Estimated by a model fitted to DFT

Within ML-estimated HSE06, Mo substituting for Hf paired with Sc on the Hf site in baddeleyite-type HfO2 is found to have a binding energy (positive if they attract) (Mo_Hf(+1) + Sc_Hf(-1) → Mo_Hf–Sc_Hf(0)) of 0.29 eV.